amorphous Sb23Ge47P12Te18 by ML-r2SCAN (remark: a learned potential made the glass) -> DC dielectric constant 32.9
amorphous SnO2-HfO2-BaO (17 mol% HfO2 and 16 mol% BaO, balance SnO2) by ML-r2SCAN (remark: a learned potential made the glass) -> DC dielectric constant 14.7
amorphous Ta2O5-B2O3 (27 mol% B2O3, balance Ta2O5) by ML-r2SCAN (remark: a learned potential made the glass) -> DC dielectric constant 14.6
amorphous Al47Si44Y9 oxynitride with 41% N by ML-r2SCAN (remark: a learned potential made the glass) -> DC dielectric constant 9.2